Learned estimates of DFT results for materials that may not exist

formula	space group	theory	modulus of rigidity [GPa]
Sc4Fe7Al6	R3m	ML-r2SCAN	67
IrRuYAs	No. 216	ML-PBEsol	38.3